compound & symmetry & method & energy offset of the second conduction band from the first [eV] \\
\hline
Ga7AlAs8 & F-43m & ML-DFT-r2SCAN & 0.38 \\